Surrogate-model predictions

{"compound": "polar orthorhombic HfO2", "system": "nearest-neighbor pair of yttrium in place of one hafnium atom and substitutional lutetium on the hafnium sublattice", "method": "ML-predicted HSE06", "remark": "shallow levels aren't counted", "transition level below conduction band (0/-2) [eV]": 5.06}
{"compound": "rutile GeO2", "space_group": "P42/mnm", "system": "Mg_Ge substitutional defect in the first coordination shell of the Nb-on-Ge substitution", "method": "ML-estimated HSE06", "remark": "shallow levels aren't counted", "charge transition level (+1/0) below the conduction band minimum [eV]": 3.29}
{"compound": "wurtzite BeO", "system": "Cu_i defect immediately neighbouring the O monovacancy", "method": "estimated HSE06", "remark": "shallow levels aren't counted", "transition level below conduction band (0/-1) [eV]": 2.54}
{"compound": "beta-Ga2O3", "system": "C_i defect paired with Si at a site normally held by Ga at nearest-neighbour distance", "method": "ML-predicted HSE06", "remark": "shallow levels aren't counted", "charge transition level (+2/+1) below the conduction band minimum [eV]": 1.3}
{"compound": "4H-SiC", "space_group": "P63mc", "system": "Al_Si substitutional defect as a nearest neighbour of an extra N atom between lattice sites", "method": "ML-HSE06", "remark": "shallow levels aren't counted", "transition level below conduction band (+2/+1) [eV]": 2.99}
{"compound": "aluminium nitride (AlN)", "system": "N self-interstitial paired with interstitial vanadium", "method": "estimated HSE06", "remark": "shallow levels aren't counted", "donor ionization energy (+/0) [eV]": 2.46}
{"compound": "rutile SnO2", "system": "Ni at a site normally held by Sn directly beside P occupying one O site", "method": "ML-estimated HSE06", "remark": "shallow levels aren't counted", "charge transition level (+5/+4) below the conduction band minimum [eV]": 2.25}
{"compound": "wurtzite GaN", "space_group": "P63mc", "system": "Ga interstitial next to an O_i interstitial", "method": "ML-predicted HSE06", "remark": "shallow levels aren't counted", "+3/+1 thermodynamic level below the CBM [eV]": 1.99}
{"compound": "hafnon, HfSiO4", "system": "first-neighbour pair formed by La occupying one Hf site and an extra K atom between lattice sites", "method": "ML-HSE06", "remark": "shallow levels aren't counted", "transition level below conduction band (0/-2) [eV]": 0.75}
{"compound": "bulk hexagonal BN", "system": "1NN complex of one N atom in place of a host B atom with the Si-on-B substitution", "method": "ML-HSE06", "remark": "shallow levels aren't counted", "+2/+1 thermodynamic level below the CBM [eV]": 5.01}
{"compound": "antiferrodistortive SrTiO3", "system": "Be atom occupying a Ti site next to Zr on the Sr site", "method": "ML-HSE06", "remark": "shallow levels aren't counted", "CBM-referenced depth of ε(0/-1) [eV]": 0.08}
{"compound": "low quartz (SiO2)", "system": "Ba on Si's site next to interstitial O", "method": "ML-estimated HSE06", "remark": "shallow levels aren't counted", "charge transition level (+1/0) below the conduction band minimum [eV]": 6.38}
{"compound": "rhombohedral LaAlO3", "system": "Fe-on-Al substitution with W on the La sublattice as its nearest neighbour", "method": "ML-estimated HSE06", "remark": "shallow levels aren't counted", "transition level below conduction band (+1/0) [eV]": 2.03}
{"compound": "fluorite CaF2", "system": "single Be interstitial and Ti at a site normally held by Ca on neighbouring sites", "method": "ML-predicted HSE06", "remark": "shallow levels aren't counted", "distance of the +4/+3 level below the conduction band [eV]": 5.8}
{"compound": "rock-salt MgO", "system": "nearest-neighbor pair of In at a Mg site and an Al atom occupying a Mg site", "method": "ML-HSE06", "remark": "shallow levels aren't counted", "+2/+1 level below the conduction band minimum [eV]": 0.91}
{"compound": "bixbyite In2O3", "space_group": "Ia-3", "system": "S substituting for O next to Si at an O site", "method": "surrogate HSE06", "remark": "shallow levels aren't counted", "transition level below conduction band (+1/0) [eV]": 0.38}
{"compound": "alpha-SnO", "system": "Cu at a site normally held by Sn and Zr substituting for Sn on neighbouring sites", "method": "ML-estimated HSE06", "remark": "shallow levels aren't counted", "E_C − ε(0/-1) [eV]": 0.33}
{"compound": "zinc-blende GaAs", "space_group": "F-43m", "system": "Li_i defect next to interstitial Li", "method": "estimated HSE06", "remark": "shallow levels aren't counted", "transition level below conduction band (+2/0) [eV]": 0.09}
{"compound": "cubic diamond (C)", "system": "complex of F at an interstitial site and the Au-on-C substitution at nearest-neighbour separation", "method": "ML-HSE06", "remark": "shallow levels aren't counted", "transition level below conduction band (-1/-2) [eV]": 2.22}
{"compound": "θ-Al2O3", "system": "nearest-neighbour configuration of the Nb_Al substitutional defect and the Cl-on-O substitution", "method": "ML-HSE06", "remark": "shallow levels aren't counted", "+2/+1 level below the conduction band minimum [eV]": 3.06}
{"compound": "zircon, ZrSiO4", "system": "Co interstitial beside Zn substituting for Zr", "method": "ML-predicted HSE06", "remark": "shallow levels aren't counted", "+3/+2 level below the conduction band minimum [eV]": 6.39}
{"compound": "monoclinic ZrO2", "space_group": "P21/c", "system": "Re_Zr substitution beside phosphorus at a zirconium site", "method": "ML-HSE06", "remark": "shallow levels aren't counted", "+2/+1 level below the conduction band minimum [eV]": 1.52}
{"compound": "hexagonal La2O3", "system": "C substituting for O beside a C atom occupying an O site", "method": "ML-predicted HSE06", "remark": "shallow levels aren't counted", "transition level below conduction band (+4/+2) [eV]": 2.89}
{"compound": "SiGe, ordered as zinc blende (the real alloy is random)", "system": "Be_Ge substitutional defect immediately neighbouring a single Si vacancy", "method": "estimated HSE06", "remark": "shallow levels aren't counted", "CBM-referenced depth of ε(0/-1) [eV]": 0.78}
{"compound": "β-Si3N4", "space_group": "P63/m", "system": "Zr occupying one Si site directly beside Ti occupying one Si site", "method": "ML-estimated HSE06", "remark": "shallow levels aren't counted", "ε(-1/-2) measured down from the conduction band edge [eV]": 1.08}